MnB [I4_1/amd], (001) facet
functional: ML-DFT-r2SCAN
ΔE_ads(COOH) at the r²SCAN level: -1.16 eV